Values estimated by a neural network for materials that may not exist (not calculations):

We ran ML-r2SCAN on dilute-limit Mn incorporation in Ru [P6_3/mmc, hexagonal] and found that its solution energy relative to the elemental solute is 0.14 eV.
When a film of SrAl4O7(100) [C2/c] on CaCd2Sb2(0001) [P-3m1] is calculated with ML-r2SCAN+rVV10 (remark: this method failed a lab check), the W_sep is 0.71 J/m².